Estimates for ideal, clean interfaces

{"formula": "Fd-3m ZrW2(110) on R-3m PtCoO2(0001)", "xc": "ML-estimated r2SCAN+rVV10", "work of separation [J m⁻²]": 7.13}
{"formula": "I4/mcm Ir3Si(001) on C2221 Y3TaO7(010)", "xc": "ML-estimated r2SCAN+rVV10", "remark": "this method failed a lab check: work of separation", "work of separation [J m⁻²]": 1.64}